Approximate values from a learned model for known or invented materials

Crystal, Space group, Theory, Static permittivity
GdCuS2, P21/c, ML-r2SCAN and r2SCAN+rVV10, 17.6
triclinic CsTe2S4, P1, ML-r2SCAN and HSE06, 11.5
monoclinic BaHfTi3O9, P2/c, ML-r²SCAN, 30.7
cubic NiCaMgTeO6, F-43m, ML-r²SCAN, 19.0
triclinic K3As4OBr2Cl4F7, P1, ML-HSE, 6.8
monoclinic BaCoN3, C2/m, ML-r2SCAN and HSE06, 11.3
tetragonal ordered Mg0.75Cd0.25O, P4/mmm, ML-r²SCAN, 15.9
monoclinic K2Ag4Se3, C2/m, ML-r2SCAN and r2SCAN+rVV10, 14.7